{"formula": "a-Y–Ta–O (32.6 at.% Y, 5.3 at.% Ta and 62.1 at.% O)", "xc": "ML-r²SCAN+rVV10", "remark": "a learned potential made the glass", "Young's modulus [GPa]": 113}
{"formula": "amorphous Al48Y27Hf25 oxynitride with 32% N", "xc": "ML-r²SCAN+rVV10", "remark": "a learned potential made the glass", "Young's modulus [GPa]": 142}
{"formula": "a-Si–Y–B–O–N (31.8 at.% Si, 5.3 at.% Y, 3.7 at.% B, 23.7 at.% O and 35.5 at.% N)", "xc": "ML-r²SCAN+rVV10", "remark": "a learned potential made the glass", "Young's modulus [GPa]": 155}
{"formula": "a-Ga–Al–Hf–O (17.5 at.% Ga, 11 at.% Al, 9.5 at.% Hf and 61.9 at.% O)", "xc": "ML-r²SCAN+rVV10", "remark": "a learned potential made the glass", "Young's modulus [GPa]": 132}
{"formula": "NiZr metallic glass (atomic ratio Ni:Zr = 84:16)", "xc": "ML-r2SCAN", "remark": "a learned potential made the glass; the modulus is about 15% above a fully relaxed glass's", "Young's modulus [GPa]": 122}
{"formula": "CoNbFe metallic glass (atomic ratio Co:Nb:Fe = 49:30:21)", "xc": "ML-r2SCAN", "remark": "a learned potential made the glass; the modulus is about 15% above a fully relaxed glass's", "Young's modulus [GPa]": 150}
{"formula": "a-SiCN:H (27 at.% Si, 9 at.% C, 10 at.% N and 54 at.% H, 2.032 g/cc)", "xc": "ML-r²SCAN+rVV10", "remark": "a learned potential made the glass", "Young's modulus [GPa]": 73}
{"formula": "a-In–Ge–W–O (23.6 at.% In, 5.6 at.% Ge, 6 at.% W and 64.7 at.% O)", "xc": "ML-r²SCAN+rVV10", "remark": "a learned potential made the glass", "Young's modulus [GPa]": 88}
{"formula": "a-SbBSeS (atomic ratio Sb:B:Se:S = 40:14:5:41)", "xc": "ML-r²SCAN+rVV10", "remark": "a learned potential made the glass", "Young's modulus [GPa]": 23}
{"formula": "a-Ti–B–O–N (32.7 at.% Ti, 1.7 at.% B, 61 at.% O and 4.6 at.% N)", "xc": "ML-r²SCAN+rVV10", "remark": "a learned potential made the glass", "Young's modulus [GPa]": 129}
{"formula": "a-Si–B–Mg–O–N (33.3 at.% Si, 4.4 at.% B, 2 at.% Mg, 30.8 at.% O and 29.6 at.% N)", "xc": "ML-r²SCAN+rVV10", "remark": "a learned potential made the glass", "Young's modulus [GPa]": 146}
{"formula": "amorphous Ti57Ca30Si13", "xc": "ML-r2SCAN", "remark": "a learned potential made the glass; the modulus is about 15% above a fully relaxed glass's", "Young's modulus [GPa]": 51}
{"formula": "amorphous Nb18Li8Te74", "xc": "ML-r²SCAN+rVV10", "remark": "a learned potential made the glass", "Young's modulus [GPa]": 25}
{"formula": "a-CoHfNH (atomic ratio Co:Hf:N:H = 61:28:6:5, 1.958 g/cc)", "xc": "ML-r²SCAN+rVV10", "remark": "a learned potential made the glass", "Young's modulus [GPa]": 137}
{"formula": "a-GaGeTeSe (atomic ratio Ga:Ge:Te:Se = 18:8:39:35)", "xc": "ML-r²SCAN+rVV10", "remark": "a learned potential made the glass", "Young's modulus [GPa]": 22}
{"formula": "a-SiBOH (atomic ratio Si:B:O:H = 4:57:3:36, 1.908 g/cc)", "xc": "ML-r²SCAN+rVV10", "remark": "a learned potential made the glass", "Young's modulus [GPa]": 146}